Estimates, from a fitted model

# ML-estimated S-wave velocity [km/s]; ML-estimated highest optical phonon frequency [cm⁻¹]; ML-estimated Hill shear modulus [GPa]; ML-estimated total thermal conductivity [W/(cm K)]; ML-estimated heat of formation [eV per atom]
Ge₀.₈₆₁₃Ba₀.₀₀₈₇Mn₀.₀₅Sb₀.₀₈Te | 1.83, 191, 19.0, 0.0109, -0.22
GaCuZnSe₃ | 2.33, 261, 29.4, 0.0286, -0.68
Ag₂Te₀.₉₅S₀.₀₅ | 1.23, 199, 13.5, 0.00270, -0.11
YSbCo | 2.67, 228, 52, 0.0245, -0.76
Gd₂Fe₅Si₀.₁₄As₀.₈₆ | 2.53, 333, 54, 0.0368, -0.36
Sc3SiSn | 3.86, 370, 65, 0.096, -0.9
Cr₂FeN | 4.01, 550, 116, 0.120, -0.32
NiScPt | 2.52, 296, 69, 0.149, -0.8
Ni₅Si₂H₄O₁₀ | 3.62, 2251, 56, 0.0446, -1.7
Ga₀.₈Rh₀.₂I₃ | 1.20, 258, 6.4, 0.0070, -0.55
CrSnS3 | 2.42, 371, 26.4, 0.0153, -0.72
CaZr4P10Sn2 | 3.45, 401, 57, 0.0433, -0.9
GeI₁.₇Br₀.₃ | 1.40, 186, 9.7, 0.0075, -0.31
CrSiS₃ | 2.82, 636, 24.8, 0.0278, -0.9
Pr3Al4Ge6 (P-3m1) | 2.46, 322, 35.0, 0.190, -0.59
RbP₂Ir₂ (I4/mmm) | 2.25, 459, 41.0, 0.156, -0.71